Values estimated by a neural network for possibly hypothetical materials:

When a-Se0.71Ge0.16Sn0.13 is calculated with ML-r2SCAN with HSE06's shift (remark: a learned potential made the glass; this method failed a lab check), the estimated Tauc optical gap is 1.4 eV.
We ran ML-r2SCAN with HSE06's shift on amorphous Si15Sn13Se72 (remark: a learned potential made the glass; this method failed a lab check) and found that its estimated Tauc optical gap is 1.3 eV.